Q: What does ML-r2SCAN+U give for the (001) Ba3Na2LiRu2W2O16 surface [P-1, triclinic] (from the bulk band edges)?
A: The ionization energy is 4.7 eV.

Q: What does ML-r2SCAN+rVV10 give for amorphous C43H31Si26 at 1.795 g/cm³ (remark: a learned potential made the glass)?
A: The formation energy E_f is 0.1 eV atom⁻¹.

Q: What does ML-r2SCAN+rVV10 with HSE06 band edges give for the BaZnF4(010)/GaAs(110) interface?
A: The VBO (BaZnF4 relative to GaAs) is -5.3 eV.

Q: What does ML-DFT (r2SCAN) give for TaSi4N7 [P-4m2, tetragonal]?
A: The static relative permittivity is 11.

Task: estimate the ML-r2SCAN+rVV10 result for Li3Ca3As2P [F-43m, cubic] (temperature: 300).
Answer: lattice contribution to the thermal conductivity at 300 K (directional average, single isotope per element, r2SCAN + BTE) 5 W/(m·K)

Task: estimate the ML-r2SCAN with HSE06 band edges result for fluorine replacing oxygen in scheelite-type calcium selenate (remark: further charges may be stable).
Answer: (0/-1) acceptor level above the valence band 2.9 eV

Q: What does ML-r2SCAN with HSE06 band edges give for ScNiGa2 on Si(001), with segregated S (remark: this method failed a lab check)?
A: The electron injection barrier is 0.2 eV.

Q: What does an ML model of the study of adsorption in HSE06+D4 (starting from r2SCAN+rVV10's structures) give for the (310) Na2SrCeS4 surface [P2/m, monoclinic]?
A: The adsorption energy of oxygen from HSE06 with the D4 dispersion correction is 1.8 eV.

Q: What does ML-r2SCAN with HSE06's shift give for Ge20Zn18Te49Se13 glass (remark: a learned potential made the glass; this method failed a lab check)?
A: The predicted optical band gap (Tauc) is 0.8 eV.

Task: estimate the ML-r2SCAN+rVV10 result for Na2SnSeI3Br3 [P21/m].
Answer: predicted band-gap energy 1.4 eV

Q: What does ML-r2SCAN+U give for the (40-1) surface of RbMnHP3O10 [C2]?
A: The surface energy σ is 0.6 J/m^2.

Task: estimate the ML-DFT (r2SCAN) result for Sr12Ga6In [Im-3, cubic].
Answer: bulk modulus B 22 GPa

Task: estimate the ML-r2SCAN with HSE06 band edges result for Na on Ge's site in Ba3Hg3Ge2O10 [P21] (in the growth that favours it most) (remark: further charges may be stable).
Answer: defect formation energy E^f for a mid-gap Fermi level 3.4 eV

Task: estimate the ML-HSE06, on the structure from r2SCAN result for PrNbO3 [Amm2, orthorhombic].
Answer: ε_∞ (HSE06) 6.8

Q: What does ML-r2SCAN with hybrid band edges give for the amorphous MgSiO3/SiGe interface (remark: a learned potential made the glass; this method failed a lab check)?
A: The electron barrier height is 2.8 eV.

Q: What does an ML model of a learned potential give for S27Sb18P5Se34Te16 glass?
A: The ρ is 4.4 g/cm3.